Estimated by a model fitted to DFT

monoclinic HfO2 [P21/c], substitutional Sn on the Hf site paired with one As atom in place of a host O atom at nearest-neighbour distance by estimated HSE06 → binding energy when E_F lies at the conduction band's bottom 0.02 eV